Machine-learning estimates, not calculations

{"compound": "4H-SiC", "system": "Cl atom occupying a C site next to a Co_i interstitial", "method": "surrogate HSE06", "charge-conserving binding energy for Cl_C(0) + Co_i(0) → Cl_C–Co_i(0) [eV]": 1.37}